Estimated by a model fitted to DFT

According to ML-predicted r²SCAN+rVV10, ZnSe(110) grown on InSb(110) has a work of separation of 0.28 J/m².

According to ML-predicted r²SCAN+rVV10, β-Co(111) grown on tetragonal MoO$_{2}$(101) has a work of separation of 2.25 J/m².

According to ML-predicted r²SCAN+rVV10, PdCoO$_{2}$(01$\bar{1}$2) grown on Pd(111) has a work of separation of 2.32 J/m².

At the ML-predicted r²SCAN+rVV10 level, Zr$_{5}$Si$_{3}$(10$\bar{1}$0) grown on ZrRu(100) shows a work of separation of 4.88 J/m².

At the ML-predicted r²SCAN+rVV10 level, WP$_{2}$(021) grown on TiSi(210) shows a work of separation of 1.98 J/m².

According to ML-predicted r²SCAN+rVV10, Nb(110) grown on ThP(100) has a work of separation of 2.63 J/m².

According to ML-predicted r²SCAN+rVV10, Ni$_{2}$In$_{3}$(10$\bar{1}$0) grown on ThRh$_{3}$(111) has a work of separation of 2.99 J/m².

According to ML-predicted r²SCAN+rVV10, Pbca HfO2(010) on Pmc21 AlInN2(010) [wurtzite (10-10)] has a work of separation of 1.9 J/m².

According to ML-predicted r²SCAN+rVV10, Sr(111) on YTaO4(010) (M′-fergusonite structure) (remark: this method failed a lab check: a work of adhesion's change between two substrates) has a work of separation of 0.87 J/m².

According to ML-predicted r²SCAN+rVV10, ZrC(100) grown on Y$_{2}$C$_{3}$(110) has a work of separation of 2.19 J/m².

According to ML-predicted r²SCAN+rVV10, Im-3m W(110) on I-4 Ni3P(101) has a work of separation of 4.72 J/m².

According to ML-predicted r²SCAN+rVV10, hexagonal Co(10$\bar{1}$0) grown on HfSiS(001) has a work of separation of 1.76 J/m².

According to ML-predicted r²SCAN+rVV10, NbRh$_{3}$(110) grown on LuIr$_{2}$(110) has a work of separation of 5.57 J/m².

At the ML-predicted r²SCAN+rVV10 level, the Ir(001)/N-ended Ta$_{2}$N($\bar{1}$2$\bar{1}$1) interface (remark: this method has passed no lab check, and failed one on pairs that react) shows a work of separation of 5.09 J/m².

At the ML-predicted r²SCAN+rVV10 level, P21/c SrNb2O6(010) on I-42d CuGaS2(110) shows a work of separation of 0.54 J/m².

According to ML-predicted r²SCAN+rVV10, YNi$_{2}$(100) grown on Cu(100) has a work of separation of 3.52 J/m².

According to ML-predicted r²SCAN+rVV10, FePt(001) grown on Nb$_{2}$Se$_{3}$(10$\bar{1}$) has a work of separation of 2.11 J/m².

According to ML-predicted r²SCAN+rVV10, MoN(10$\bar{1}$0) grown on MgAl$_{2}$O$_{4}$(100) (remark: this method failed a lab check: work of separation) has a work of separation of 2.85 J/m².

At the ML-predicted r²SCAN+rVV10 level, HoTl(110) grown on triclinic HfZrO$_{4}$(001) [baddeleyite (001)] (remark: this method failed a lab check: work of separation) shows a work of separation of 1.86 J/m².

According to ML-predicted r²SCAN+rVV10, NbIr(101) grown on Mo$_{2}$C(010) has a work of separation of 4.59 J/m².

At the ML-predicted r²SCAN+rVV10 level, Pm-3m Ti3InN(110) on Pnma SrHfO3(001) (remark: this method failed a lab check: work of separation) shows a work of separation of 2.56 J/m².

At the ML-predicted r²SCAN+rVV10 level, the CuAu(101)/ZrSi$_{2}$(001) interface (remark: this method has passed no lab check, and failed one on pairs that react) shows a work of separation of 2.59 J/m².

According to ML-predicted r²SCAN+rVV10, NbIr$_{3}$(100) grown on Cu(111) has a work of separation of 4.23 J/m².

According to ML-predicted r²SCAN+rVV10, TaC(100) grown on Cu$_{2}$SnTe$_{3}$(101) has a work of separation of 1.05 J/m².

According to ML-predicted r²SCAN+rVV10, Zr$_{5}$Te$_{4}$(110) grown on YSb(100) has a work of separation of 0.68 J/m².

At the ML-predicted r²SCAN+rVV10 level, TiRe(110) grown on Cs(111) shows a work of separation of 1.06 J/m².

At the ML-predicted r²SCAN+rVV10 level, Zr$_{5}$Si$_{3}$(0001) grown on Ti(0001) shows a work of separation of 4.11 J/m².

According to ML-predicted r²SCAN+rVV10, Fm-3m ScSb(100) on I4/m Ti4O5(100) has a work of separation of 1.54 J/m².

According to ML-predicted r²SCAN+rVV10, LuIr$_{2}$(110) grown on InTaO$_{4}$(110) (remark: this method failed a lab check: work of separation) has a work of separation of 2.71 J/m².

At the ML-predicted r²SCAN+rVV10 level, TiRe(111) grown on CoGe$_{2}$(201) shows a work of separation of 3.97 J/m².

According to ML-predicted r²SCAN+rVV10, PbS(111) grown on AgBr(111) has a work of separation of 0.92 J/m².

At the ML-predicted r²SCAN+rVV10 level, the Mo(110)/Ta$_{2}$Si(112) interface (remark: this method has passed no lab check, and failed one on pairs that react) shows a work of separation of 4.6 J/m².